Neural-network predictions for materials that may not exist:

Ti3Ni2Pt3W4 (I4mm) by ML-r²SCAN => reflectance at 550 nm 58.2 %
La6Mg5Al (Cmmm) by ML-r²SCAN => reflectance at 550 nm 59.8 %
HfSc₄Nb₂BiS₁₂ (F4̄3m) by ML-r²SCAN => reflectance at 550 nm 31.3 %
TiLiIr2 (Fm-3m) by ML-r²SCAN => reflectance at 550 nm 55.1 %
V₂Zn₃Fe₃Os₆C₂ (P4̄2m) by ML-r²SCAN => reflectance at 550 nm 58.3 %
CoAuZn4 (P6/mmm) by ML-r²SCAN => reflectance at 550 nm 58.0 %
Co2Pt3CuSb4 (P-4m2) by ML-r²SCAN => reflectance at 550 nm 52.1 %
La48AlIn7Ir8 (C2/m) by ML-r²SCAN => reflectance at 550 nm 60.6 %
Au₈Cu₂In (C2/m) by ML-r²SCAN => reflectance at 550 nm 63.6 %
Sc₄CoNiSbPd (R3̄m) by ML-r²SCAN => reflectance at 550 nm 41.7 %
Sc₂PdAuGe₂ (P3m1) by ML-r²SCAN => reflectance at 550 nm 50.5 %
TbNi₄S₂ (P4₂/mnm) by ML-r²SCAN => reflectance at 550 nm 48.4 %
Hf₂In₁₃Ni₂Pt₃ (P2₁2₁2) by ML-r²SCAN => reflectance at 550 nm 60.5 %
Zr₃MoO (Cmcm) by ML-r²SCAN => reflectance at 550 nm 54.5 %
SrCaGe₄ (F4̄3m) by ML-r²SCAN => reflectance at 550 nm 63.6 %
Sn₅Mn₃O (Cm) by ML-r²SCAN => reflectance at 550 nm 60.6 %
Ba₃Al₂Sn₃ (Cmcm) by ML-r²SCAN => reflectance at 550 nm 49.4 %
Y₅SrLa₆ (Cmmm) by ML-r²SCAN => reflectance at 550 nm 61.0 %
Ca₂Au₂SbAs (I4mm) by ML-r2SCAN+rVV10 => reflectance at 550 nm 47.6 %
La4Ni3Ir (Pm) by ML-r²SCAN => reflectance at 550 nm 57.3 %
SMg₅ (P6/mmm) by ML-r²SCAN => reflectance at 550 nm 75.5 %
Ca₄Au₃Al (Pmm2) by ML-r²SCAN => reflectance at 550 nm 57.3 %
Sc₃La₂S₆ (C2/m) by ML-r2SCAN+rVV10 => reflectance at 550 nm 7.0 %
ScPd₃In₂ (P3̄m1) by ML-r²SCAN => reflectance at 550 nm 41.9 %
CaAg₄In₂ (I4/mmm) by ML-r²SCAN => reflectance at 550 nm 69.5 %
Mg6Co5Zn (Imma) by ML-r²SCAN => reflectance at 550 nm 60.6 %
TmMgRhAu (F4̄3m) by ML-r²SCAN => reflectance at 550 nm 49.3 %
EuNi₅ (P6/mmm) by ML-r²SCAN => reflectance at 550 nm 61.3 %
Sr2CdSbO6 (R-3) by ML-r²SCAN => reflectance at 550 nm 5.0 %
Er₃S₄ (Cmmm) by ML-r2SCAN+rVV10 => reflectance at 550 nm 9.2 %
Ca₄Ta₄Co₇Pt₃Au₂ (R3̄m) by ML-r²SCAN => reflectance at 550 nm 52.0 %
PdAgInAl (P4mm) by ML-r²SCAN => reflectance at 550 nm 64.5 %